{"compound": "Na₂ReBr₆", "space_group": "No. 162", "system": "(0001) slab", "method": "ML-r2SCAN+rVV10", "ionisation energy [eV]": 6.82}
{"compound": "Cd2AsLaS2", "space_group": "Cmc21", "system": "(100) surface", "method": "ML-r2SCAN+rVV10", "ionisation energy [eV]": 5.38}